Estimates for ideal, clean interfaces

cubic GaN(110) on a LuN(100) substrate by estimated r2SCAN+rVV10 → interfacial work of separation 1.2 J/m²